A C_{As} center in ordered Cs0.5K1.5Rb0.25Na0.75AsO4 (space group Imm2) was studied in ML-DD-RSH-CAM (remark: further charges may be stable), where its transition level above valence band (0/-1) equals 4.5 eV.
Within ML-r2SCAN with HSE06's shift, Se-In-Co glass (36 at.% In and 22 at.% Co, balance Se) (remark: a learned potential made the glass; this method failed a lab check) is found to have an estimated Tauc gap of 1.2 eV.
A V_{K}^{0} center in potassium tetrafluoromanganate(III) (KMnF4) (space group P21/c) (K-rich chemical potentials) was studied in ML-r2SCAN+U, where its formation energy equals 5.8 eV.
Within ML-r2SCAN meta-GGA, LaPtGa4 (space group Cmcm) is found to have a plasma frequency of 4.5 eV.